BeSiNP [I2<sub>1</sub>2<sub>1</sub>2<sub>1</sub>, orthorhombic]
functional: ML-r2SCAN
energy of the next conduction band above the lowest one: 0.65 eV

Na2AsSe2S [C2/m]
functional: ML-r2SCAN
energy of the next conduction band above the lowest one: 0.91 eV

C<sub>7</sub>H<sub>12</sub>AgBrN<sub>2</sub>O<sub>7</sub>S [P-1, triclinic]
functional: ML-r²SCAN+rVV10
energy of the next conduction band above the lowest one: 0.10 eV

AlLiRb<sub>2</sub>Br<sub>6</sub> [Fm-3m, cubic]
functional: ML-r²SCAN+rVV10
energy of the next conduction band above the lowest one: 2.46 eV

Mg2PbSiP4 [I-4]
functional: ML-r2SCAN
energy of the next conduction band above the lowest one: 0.20 eV

CaAlIO6 [P-31c]
functional: ML-r2SCAN
energy of the next conduction band above the lowest one: 0.21 eV

GdN5 [P21/m]
functional: ML-r2SCAN
energy of the next conduction band above the lowest one: 0.19 eV

monoclinic CsTaP2O8 [C2/m]
functional: ML-r2SCAN
energy of the next conduction band above the lowest one: 0.32 eV

PtK<sub>2</sub>F<sub>6</sub> [Fm-3m, cubic]
functional: ML-r²SCAN+rVV10
energy of the next conduction band above the lowest one: 0.26 eV

GeSeCl<sub>2</sub> [Pnna, orthorhombic]
functional: ML-r²SCAN+rVV10
energy of the next conduction band above the lowest one: 0.05 eV

LuLi<sub>2</sub>Rb<sub>3</sub>K<sub>2</sub>O<sub>10</sub> [P2<sub>1</sub>/c, monoclinic]
functional: ML-r2SCAN
energy of the next conduction band above the lowest one: 0.04 eV

LaK<sub>2</sub>P<sub>2</sub>S<sub>7</sub> [P2<sub>1</sub>/c, monoclinic]
functional: ML-r²SCAN+rVV10
energy of the next conduction band above the lowest one: 0.01 eV

NiMg<sub>2</sub>O<sub>4</sub> [Imma, orthorhombic]
functional: ML-r²SCAN+U
energy of the next conduction band above the lowest one: 0.11 eV

Y<sub>7</sub>LaSr<sub>4</sub>Se<sub>16</sub> [Fddd, orthorhombic]
functional: ML-r²SCAN+rVV10
energy of the next conduction band above the lowest one: 0.04 eV

GaZnNaTe<sub>3</sub> [Cm, monoclinic]
functional: ML-r²SCAN+rVV10
energy of the next conduction band above the lowest one: 0.94 eV

ZrK<sub>2</sub>O<sub>3</sub> [P6<sub>3</sub>/mcm, hexagonal]
functional: ML-r2SCAN
energy of the next conduction band above the lowest one: 0.15 eV

P16H21BrO [P21]
functional: ML-r²SCAN+rVV10
energy of the next conduction band above the lowest one: 0.02 eV

InZn<sub>3</sub>HgLiS<sub>6</sub> [Pm, monoclinic]
functional: ML-r2SCAN
energy of the next conduction band above the lowest one: 0.95 eV

Y<sub>2</sub>SrTe<sub>4</sub> [Pnma, orthorhombic]
functional: ML-r²SCAN+rVV10
energy of the next conduction band above the lowest one: 0.18 eV

Ni<sub>4</sub>ZrHf<sub>2</sub>Sb<sub>4</sub> [I-42m, tetragonal]
functional: ML-r2SCAN
energy of the next conduction band above the lowest one: 0.02 eV

vacancy-ordered double perovskite TiCs<sub>2</sub>Br<sub>6</sub>
functional: ML-r²SCAN+rVV10
energy of the next conduction band above the lowest one: 0.00 eV

SnIn<sub>2</sub>I<sub>8</sub> [C2/m, monoclinic]
functional: ML-r²SCAN+rVV10
energy of the next conduction band above the lowest one: 0.51 eV

AgLa<sub>4</sub>LiO<sub>8</sub> [Cmmm, orthorhombic]
functional: ML-r2SCAN
energy of the next conduction band above the lowest one: 3.58 eV

C<sub>6</sub>H<sub>5</sub>BN<sub>2</sub>O [P2<sub>1</sub>/c, monoclinic]
functional: ML-r²SCAN+rVV10
energy of the next conduction band above the lowest one: 0.00 eV